Surrogate-model predictions

## Sr₂Ge (001) on top of CaS (100)
estimated r2SCAN+rVV10 results
W_sep: 0.6 J m-2

## Zr₂Si (101) on top of Rh (111)
estimated r2SCAN+rVV10 results
W_sep: 4.8 J m-2

## I41md NbP(001) on P-6m2 WC(11-20)
estimated r2SCAN+rVV10 results
W_sep: 4.3 J m-2

## Nb₃Al₂C (100) on top of Rb₂PtCl₆ (100)
estimated r2SCAN+rVV10 results
remark: this method failed a lab check: work of separation
W_sep: 0.8 J m-2

## Cd (101̄0) on top of rhombohedral InSe (0001)
estimated r2SCAN+rVV10 results
remark: this method failed a lab check: work of separation
W_sep: 0.3 J m-2

## NdMg₂ (100) on top of Na (100)
estimated r2SCAN+rVV10 results
W_sep: 0.9 J m-2

## CuInSe₂ (110) on top of NaBr (100)
estimated r2SCAN+rVV10 results
W_sep: 0.2 J m-2

## ZrMo₂ (100) on top of Al (100)
estimated r2SCAN+rVV10 results
W_sep: 4.1 J m-2